Q: What does ML-r²SCAN with HSE06 band edges give for Al on Zn's site in SrCaZnP2 (Cmc21) (remark: further charges may be stable)?
A: The transition level above valence band (+1/0) is 1.05 eV.